Machine-learning estimates, not calculations

Within estimated r2SCAN, As interstitial in the +3 charge state in GeO2 (P42/mnm) (rutile) is found to have a migration enthalpy of 1.88 eV.
Within surrogate r2SCAN, interstitial W diffusion in Al2O3 (C2/m) (θ-phase, charge +1) is found to have a migration energy of 0.86 eV.
S on interstitial sites in the -2 charge state in 4H-SiC was studied in ML-predicted r2SCAN, where its migration enthalpy equals 1.57 eV.
Diffusing Ca interstitials, q = +2 in bulk 2H-WSe2 was studied in estimated r2SCAN, where its hopping barrier for long-range diffusion equals 1.45 eV.